Machine-learning estimates, not calculations

ML-r2SCAN+rVV10 predicts that I-4 Zr3Te(100) on Fm-3m Rh2P(100) has a work of separation of 4.26 J/m².
ML-r2SCAN+rVV10 predicts that IrGe4(10-10) (P3121)/niobium nitride (10-11) (P-6m2) has a work of separation of 3.29 J/m².
ML-r2SCAN+rVV10 gives Rh(001) on Ti-ended Ti2GaC(0001) (211 MAX structure) (remark: this method has passed no lab check, and failed one on pairs that react) a work of separation of 6.4 J/m².
ML-r2SCAN+rVV10 gives palladium(111) on a magnesium diboride (10−11) (aluminium diboride structure) substrate (remark: this method has passed no lab check, and failed one on pairs that react) a work of separation of 3.84 J/m².
ML-r2SCAN+rVV10 gives cobalt sulfarsenide (010) (Pca21)/potassium selenide (110) (Fm-3m) a work of separation of 0.44 J/m².
ML-r2SCAN+rVV10 gives Pm-3m TmAu(110) on Pm-3m NiAl(110) a work of separation of 2.74 J/m².
ML-r2SCAN+rVV10 predicts that dinickel silicide (100) (Pnma)/nickel carbide (11-23) (R-3c) has a work of separation of 3.9 J/m².
ML-r2SCAN+rVV10 predicts that Pm-3m LaCd(100) on R-3m RbHoS2(11-20) (remark: this method failed a lab check: work of separation) has a work of separation of 1.23 J/m².
ML-r2SCAN+rVV10 gives chrome carbide (001) (Pnma)/copper diselenide (101) (Pnnm) a work of separation of 3.27 J/m².
ML-r2SCAN+rVV10 predicts that zirconium nitride (100) (Fm-3m)/PdHg(101) (P4/mmm) has a work of separation of 2.08 J/m².
ML-r2SCAN+rVV10 predicts that Zr5Ge3(10-10) (P63/mcm)/tungsten(100) (Im-3m) has a work of separation of 4.93 J/m².
ML-r2SCAN+rVV10 predicts that LaRh2(100) (Fd-3m)/nickel nitride (0001) (P6322) has a work of separation of 3.37 J/m².
ML-r2SCAN+rVV10 gives cadmium selenide (110) (F-43m)/boron nitride (0001) (P63/mmc) a work of separation of 0.24 J/m².
ML-r2SCAN+rVV10 gives zirconium(0001) on an yttrium fluoride (001) (β-YF3 structure) substrate (remark: this method failed a lab check: a work of adhesion's change between two substrates) a work of separation of 1.37 J/m².
ML-r2SCAN+rVV10 gives copper dialuminide (110) (I4/mcm)/indium disilicate (110) (C2/m) (remark: this method failed a lab check: work of separation) a work of separation of 1.92 J/m².
ML-r2SCAN+rVV10 gives ditungsten carbide (010) (Pbcn)/disilicon dinitride oxide (110) (Cmc21) (remark: this method failed a lab check: work of separation) a work of separation of 3.18 J/m².
ML-r2SCAN+rVV10 predicts that Ta4AlC3(0001) (P63/mmc)/nickel nitride (0001) (P6322) has a work of separation of 5.28 J/m².
ML-r2SCAN+rVV10 predicts that copper germanium telluride (010) (Imm2)/PtCoO2(01-12) (R-3m) has a work of separation of 1.21 J/m².
ML-r2SCAN+rVV10 gives cerium(111) on a zirconium disilicide (001) (C49 structure) substrate (remark: this method has passed no lab check, and failed one on pairs that react) a work of separation of 2.8 J/m².
ML-r2SCAN+rVV10 gives ScPt(110) (Pm-3m)/palladium diantimonide (100) (Pa-3) a work of separation of 1.99 J/m².
ML-r2SCAN+rVV10 gives zirconium monogermanide (010) (Pnma)/TbZn(100) (Pm-3m) a work of separation of 2.8 J/m².
ML-r2SCAN+rVV10 predicts that strontium disulfide (100) (I4/mcm)/barium titanate (100) (P4mm) has a work of separation of 1.14 J/m².
ML-r2SCAN+rVV10 gives P21/c Pt5Se4(001) on Cmcm YSi(111) a work of separation of 2.12 J/m².
ML-r2SCAN+rVV10 gives diiron boride (001) (I4/mcm)/GeAsSe(001) (Pnna) (remark: this method failed a lab check: work of separation) a work of separation of 1.43 J/m².